# A fitted model's guesses for materials that may not exist

When the (110) surface of Ca2ZnGe2O7 [P-421m] (from the bulk band edges) is calculated with ML-HSE06, the E_vac − E_CBM is 2.50 eV.
When Te2OS(1 1 0) [I-42d, No. 122] (from the bulk band edges) is calculated with ML-HSE06, the E_vac − E_CBM is 4.21 eV.